Crystal; Symmetry; System; Theory; Remark; (+1/0) thermodynamic transition level above the valence band edge [eV]
Sn15SiS32; #147; P incorporated on the Si sublattice (P_{Si}); ML-r2SCAN with HSE06 band edges; further charges may be stable; 1.7
CuBO2; I-42d; Pr on Cu's site; ML-HSE; "further charges may be stable; 4f levels left out"; 2.5
C11H8O4; #2; O interstitial (O_{i}); ML-HSE; further charges may be stable; 0.4
Ca(OCN)2; #15; O antisite on the N site (O_{N}); ML-HSE; further charges may be stable; 3.6
LuYO2(O2); #8; Cl incorporated on the O sublattice (Cl_{O}); ML-HSE; further charges may be stable; 2.3
Cs2Te3; #36; I incorporated on the Te sublattice (I_{Te}); ML-r2SCAN+rVV10 with HSE06 band edges; further charges may be stable; 0.7
Y3Ga5O12; Ia-3d; Si on Ga's site; ML-r2SCAN with HSE06 band edges; further charges may be stable; 5.3
yttrium arsenate; #141; C incorporated on the O sublattice (C_{O}); ML-HSE; further charges may be stable; 3.1
InAlN2; #122; Mn incorporated on the In sublattice (Mn_{In}); ML-r2SCAN with HSE06 band edges; further charges may be stable; 1.3
Cu2MgSnTe4; #121; Nb incorporated on the Cu sublattice (Nb_{Cu}); ML-r2SCAN+rVV10 with HSE06 band edges; further charges may be stable; 0.6
Ba2O(O2); #194; S incorporated on the O sublattice (S_{O}); ML-HSE; further charges may be stable; 0.9
BaSr2GaO4F; #140; Mg incorporated on the Ga sublattice (Mg_{Ga}); ML-r2SCAN with HSE06 band edges; further charges may be stable; 0.7
double perovskite Cs2NaErCl6; -; Cr incorporated on the Er sublattice (Cr_{Er}); ML-HSE; "further charges may be stable; 4f levels left out"; 0.7
CaAu2O4; I41/a; Tm on Ca's site; ML-HSE; "further charges may be stable; 4f levels left out"; 2.9
Mg2P2Se6; #148; F incorporated on the Se sublattice (F_{Se}); ML-HSE; further charges may be stable; 0.7
Ba4Sn3O10; #139; Sm incorporated on the Ba sublattice (Sm_{Ba}); ML-r2SCAN with HSE06 band edges; "further charges may be stable; 4f levels left out"; 3.1
calcium metasilicate; #2; Si-site vacancy (V_{Si}); ML-HSE; further charges may be stable; 1.6
potassium pertechnetate; #88; F incorporated on the O sublattice (F_{O}); ML-HSE; further charges may be stable; 2.8
Zn2TeSe; #8; Te antisite on the Zn site (Te_{Zn}); ML-DD-RSH-CAM; further charges may be stable; 0.9
Ta3BiS6O3; #62; Ta-site vacancy (V_{Ta}); ML-HSE; further charges may be stable; 0.8
In7GaO12; #15; Sn incorporated on the In sublattice (Sn_{In}); ML-HSE; further charges may be stable; 2.7
silicon; #227; Sr in an interstitial position (Sr_{i}); ML-HSE; further charges may be stable; 1.0
Ba2ZnGe2O7; P-421m; Mg on Zn's site; ML-r2SCAN with HSE06 band edges; further charges may be stable; 0.7
Cu2ZnSiTe4; Pc; Sb on Zn's site; ML-r2SCAN with HSE06 band edges; further charges may be stable; 0.5
Hf3SnO8; #3; F incorporated on the O sublattice (F_{O}); ML-r2SCAN with HSE06 band edges; further charges may be stable; 4.6
SnMg2SiP4; I-4, #82; neodymium dopant on a tin site; ML-r2SCAN with HSE06 band edges; "further charges may be stable; 4f levels left out"; 0.3
Ag2Ga2TeS3; #2; Ga-site vacancy (V_{Ga}); ML-r2SCAN with HSE06 band edges; further charges may be stable; 0.6
Bi4GeO7; #31; Ge interstitial (Ge_{i}); ML-HSE; further charges may be stable; 2.1
Rb2AgTaS4; #167; S-site vacancy (V_{S}); ML-r2SCAN+rVV10 with HSE06 band edges; further charges may be stable; 1.0
Cu2CdGeSe2S2; #42; vanadium incorporated on the Cu sublattice; ML-r2SCAN with HSE06 band edges; further charges may be stable; 1.2
Fr2TeBr4Cl2; #139; Cl-site vacancy (V_{Cl}); ML-HSE; further charges may be stable; 1.5
CaWO4; P4/nbm; interstitial Li; ML-DD-RSH-CAM; further charges may be stable; 5.4